A fitted model's guesses for materials that may not exist (not first-principles results):

Mn15O20Cl6 (space group #225) | ML-DFT-HSE06 | estimated smallest direct band-gap energy E_g,dir 1.9 eV